{"compound": "two-layer CrAsS4", "method": "ML-r²SCAN+rVV10", "remark": "this method failed a lab check", "energy per unit area required to separate the layers [J/m²]": 0.263}